Estimates from a network trained on simulations (not first-principles results)

## Fm$\bar{3}$m RbI(100) with a Pnma MgB$_{4}$(100) overlayer
ML-r2SCAN+rVV10 with HSE06 band edges results
valence band offset E$_{v}$(film) − E$_{v}$(substrate): 3.5 eV

## P-3m1 HfSe2(0001) on F-43m BeSe(100)
ML-r2SCAN+rVV10 with HSE06 band edges results
valence band offset E$_{v}$(film) − E$_{v}$(substrate): -0.5 eV

## R$\bar{3}$m Al$_{4}$C$_{3}$(0001) with a F$\bar{4}$3m BN(111)B overlayer
ML-r2SCAN+rVV10 with HSE06 band edges results
valence band offset E$_{v}$(film) − E$_{v}$(substrate): -0.5 eV

## R$\bar{3}$m Ba$_{3}$P$_{2}$O$_{8}$(0001) with a P4/nmm CaHI(001) overlayer
ML-r2SCAN+rVV10 with HSE06 band edges results
valence band offset E$_{v}$(film) − E$_{v}$(substrate): -1.3 eV

## Fd-3m MgAl2O4(110) on P63/mmc MoSe2(0001)
ML-r2SCAN+rVV10 with HSE06 band edges results
valence band offset E$_{v}$(film) − E$_{v}$(substrate): -2.5 eV

## Pca2$_{1}$ HfO$_{2}$(110) with a P4$_{2}$/mnm RuIn$_{3}$(101) overlayer, fit 2
ML-r2SCAN+rVV10 with HSE06 band edges results
valence band offset E$_{v}$(film) − E$_{v}$(substrate): 3.6 eV

## Fm-3m Ar(100) on R-3c Al2O3(01-12)
ML-r2SCAN+rVV10 with HSE06 band edges results
valence band offset E$_{v}$(film) − E$_{v}$(substrate): -3.3 eV

## R$\bar{3}$m TlSbTe$_{2}$(10$\bar{1}$1) with a Pnma BaCl$_{2}$(001) overlayer
ML-r2SCAN+rVV10 with HSE06 band edges results
valence band offset E$_{v}$(film) − E$_{v}$(substrate): -3.1 eV

## P$\bar{3}$m1 CaMg$_{2}$N$_{2}$(0001) with a R$\bar{3}$ YI$_{3}$(0001) overlayer
ML-r2SCAN+rVV10 with HSE06 band edges results
valence band offset E$_{v}$(film) − E$_{v}$(substrate): -2.6 eV

## C2/c NdNbO4(010) on R-3m CuRhO2(10-14)
ML-r2SCAN+rVV10 with HSE06 band edges results
remark: 4f levels left out
valence band offset E$_{v}$(film) − E$_{v}$(substrate): -2.2 eV

## Imma Ca$_{3}$GeO(110) with a P6$_{3}$cm YInO$_{3}$(11$\bar{2}$0) overlayer
ML-r2SCAN+rVV10 with HSE06 band edges results
valence band offset E$_{v}$(film) − E$_{v}$(substrate): -3.8 eV

## Fd-3m MgRh2O4(100) on Fm-3m SrSe(100)
ML-r2SCAN+rVV10 with HSE06 band edges results
valence band offset E$_{v}$(film) − E$_{v}$(substrate): -0.3 eV